ML-r2SCAN+rVV10 predicts that Zn–C–N–H glass (17 at.% Zn, 59 at.% C, 8 at.% N and 16 at.% H, density 2.111 g/cm³) (remark: a learned potential made the glass) has a formation energy per atom (E<sub>form</sub>) of 0.2 eV atom⁻¹.